# Machine-learning estimates (not simulated directly)

| Crystal | Symmetry | Functional | Imaginary dielectric function ε$_2$ (interband only) at 3 eV |
|---|---|---|---|
| Ca3Ir2GeSe3 | P-62m | ML-DFT (r2SCAN) | 7.74 |
| tetragonal Ti$_4$LiGeC$_2$ | P$\bar{4}$2$_1$m | ML-DFT (r2SCAN) | 13.2 |
| monoclinic BaSr$_2$LaY$_2$Pt$_4$ | C2/m | ML-DFT (r2SCAN) | 6.09 |
| monoclinic ordered Mg$_{0.5}$Zn$_{1.5}$Ga$_3$Ag$_6$ | P2$_1$/m | ML-DFT (r2SCAN) | 7.57 |
| trigonal La$_5$SiAt$_4$ | P$\bar{3}$1c | ML-r²SCAN+rVV10 | 4.98 |
| orthorhombic Ta$_3$Li$_4$ intermetallic | Amm2 | ML-DFT (r2SCAN) | 11.3 |
| trigonal scandium titanium aluminum nitride Sc$_2$TiAlN | P3m1 | ML-DFT (r2SCAN) | 12.4 |
| monoclinic TiFeGa$_6$ intermetallic | Cm | ML-DFT (r2SCAN) | 26.5 |